Rough figures, taken from calculations and perturbed at random.

In approximate r2SCAN (Ansatz, on a learned potential's structure, mesh ang: 24), the grain boundary segregation energy per defect associated with a W Σ3(112) grain boundary with C at interstitial site 1 (2-fold supercell) is about -1.78 eV.
Approximate r2SCAN (Ansatz, on a learned potential's structure, mesh ang: 32) grain boundary segregation energy per defect for a Σ5(310) boundary in molybdenum decorated with N in interstice 1, O in interstice 2 and C in place of the tight-site host atom: -1.4 eV.
Evaluating the grain boundary segregation energy per defect for a Σ11(332) GB in Rh (configuration 2) containing interstitial C (site 1) and H (site 2), with S and C substituting for Rh at the open and compressed sites, respectively with approximate r2SCAN (Ansatz, on a learned potential's structure, mesh ang: 32) gives -0.29 eV.
Applied to the Ru(11$\bar{2}$1) GB with O_i at site 1, approximate r2SCAN gives the grain boundary segregation energy per defect as -0.80 eV.
The approximate r2SCAN (Ansatz, on a learned potential's structure, mesh ang: 32) grain boundary segregation energy per defect for a (10-14) grain boundary in Ru, second form, with C in hole 2 and C in hole 3 and C for its tight atom is about -1.21 eV.
System: a (20$\bar{2}$3) grain boundary in Ru with interstitial O at sites 1 and 3 and substitutional O at the loose site; functional: approximate r2SCAN; grain boundary segregation energy per defect: about -1.51 eV.
When a Σ19(116) grain boundary in W, second form, with H for its roomy atom is treated with approximate r2SCAN, the grain boundary segregation energy per defect is 1.2 eV.
For a system consisting of a Mo Σ3(111) grain boundary with O at interstitial site 2 (2-fold supercell), the approximate r2SCAN grain boundary segregation energy per defect is -2.53 eV.
Evaluating the grain boundary segregation energy per defect for a (10-12) grain boundary in Ru with C in hole 3 and B for its roomy atom, in a 2-fold cell with approximate r2SCAN gives about -0.37 eV.
For the W Σ3(111) GB with interstitial H at site 1, the approximate r2SCAN (VASP, on a learned potential's structure, coarse mesh) grain boundary segregation energy per defect is about -1.14 eV.
Evaluating the grain boundary segregation energy per defect for a Σ17(410) molybdenum grain boundary with carbon segregated to interstitial site 1 with approximate r2SCAN gives -2.68 eV.
In this work, the grain boundary segregation energy per defect for a Σ3(111) grain boundary in Ir with Si for its roomy atom and Si for its tight atom, in a 2-fold cell at the approximate LDA (Quantum ESPRESSO, on a learned potential's structure, grain ang: 13, mesh ang: 40) level is about -0.85 eV.
